{"compound": "junction between Ga0.1875In0.8125As and In0.3125Al0.5625Ga0.125P0.625Sb0.375 on InAs0.875P0.125(001)", "method": "ML-HSE06+SOC", "remark": "this method failed a lab check", "ΔEv (In0.8125Ga0.1875As relative to In0.3125Al0.5625Ga0.125P0.625Sb0.375) [eV]": -0.1}
{"compound": "junction between Al0.875Ga0.125As0.3125P0.6875 and In0.0625Al0.9375As0.5Sb0.5 on Al0.1875Ga0.8125As0.125P0.875(001)", "method": "ML-HSE06+SOC", "remark": "this method failed a lab check", "ΔEv (Al0.875Ga0.125As0.3125P0.6875 relative to In0.0625Al0.9375As0.5Sb0.5) [eV]": -1.2}
{"compound": "junction between GaSb0.6875As0.3125 and Al0.6875In0.3125As on InAs(001)", "method": "ML-HSE06+SOC", "remark": "this method failed a lab check", "ΔEv (GaAs0.3125Sb0.6875 relative to In0.3125Al0.6875As) [eV]": 0.7}
{"compound": "junction between Ga0.0625Al0.9375N and ZnO on Al0.5Ga0.5N(0001)", "method": "ML-HSE06+SOC", "remark": "this method failed a lab check", "ΔEv (Al0.9375Ga0.0625N relative to ZnO) [eV]": -0.7}
{"compound": "junction between In0.25Ga0.75As0.25Sb0.75 and Ga0.3125In0.6875P on InP(001)", "method": "ML-HSE06+SOC", "remark": "this method failed a lab check", "ΔEv (In0.25Ga0.75As0.25Sb0.75 relative to In0.6875Ga0.3125P) [eV]": 1.0}
{"compound": "ZnSe/Hg0.5625Zn0.4375S on GaAs(110)", "method": "ML-HSE06+SOC", "remark": "this method failed a lab check", "ΔEv (ZnSe relative to Hg0.5625Zn0.4375S) [eV]": 0.2}
{"compound": "junction between Ga0.5625Al0.4375Sb and In0.1875Ga0.8125P0.25Sb0.75 on InP(001)", "method": "ML-HSE06+SOC", "remark": "this method failed a lab check", "ΔEv (Al0.4375Ga0.5625Sb relative to In0.1875Ga0.8125P0.25Sb0.75) [eV]": 0.0}
{"compound": "junction between Ga0.4375In0.5625As and GaSb0.3125As0.6875 on AlAs(001)", "method": "ML-HSE06+SOC", "remark": "this method failed a lab check", "ΔEv (In0.5625Ga0.4375As relative to GaAs0.6875Sb0.3125) [eV]": -0.3}
{"compound": "Al0.9375Ga0.0625As/Al0.5Ga0.5As0.5P0.5 on GaAs(001)", "method": "ML-HSE06+SOC", "remark": "this method failed a lab check", "ΔEv (Al0.9375Ga0.0625As relative to Al0.5Ga0.5As0.5P0.5) [eV]": -0.1}
{"compound": "junction between Al0.875Ga0.125As0.5P0.5 and Ga0.6875Al0.3125P on GaAs(001)", "method": "ML-HSE06+SOC", "remark": "this method failed a lab check", "ΔEv (Al0.875Ga0.125As0.5P0.5 relative to Al0.3125Ga0.6875P) [eV]": -0.2}
{"compound": "junction between In0.75Al0.25P0.9375Sb0.0625 and In0.0625Al0.375Ga0.5625P on ZnTe(001)", "method": "ML-HSE06+SOC", "remark": "this method failed a lab check", "ΔEv (In0.75Al0.25P0.9375Sb0.0625 relative to In0.0625Al0.375Ga0.5625P) [eV]": -0.1}
{"compound": "junction between Ga0.5625Al0.4375As and In0.5Al0.5As0.625P0.375 on In0.375Ga0.625As(001)", "method": "ML-HSE06+SOC", "remark": "this method failed a lab check", "ΔEv (Al0.4375Ga0.5625As relative to In0.5Al0.5As0.625P0.375) [eV]": 0.3}
{"compound": "MgSe0.4375Te0.5625/MgS0.3125Te0.6875 on InAs(110)", "method": "ML-HSE06+SOC", "remark": "this method failed a lab check", "ΔEv (MgSe0.4375Te0.5625 relative to MgS0.3125Te0.6875) [eV]": -0.1}
{"compound": "junction between Al0.3125In0.6875As and Ga0.5625In0.4375As on Zn0.25Cd0.75Se(001)", "method": "ML-HSE06+SOC", "remark": "this method failed a lab check", "ΔEv (In0.6875Al0.3125As relative to In0.4375Ga0.5625As) [eV]": -0.2}
{"compound": "junction between CdS and Mg0.25Cd0.75Te on Zn0.6875Cd0.3125Te(110)", "method": "ML-HSE06+SOC", "remark": "this method failed a lab check", "ΔEv (CdS relative to Cd0.75Mg0.25Te) [eV]": -1.1}
{"compound": "InP/Cd0.0625Mg0.9375Se0.9375Te0.0625 on InP(001)", "method": "ML-HSE06+SOC", "remark": "this method failed a lab check", "ΔEv (InP relative to Cd0.0625Mg0.9375Se0.9375Te0.0625) [eV]": 0.9}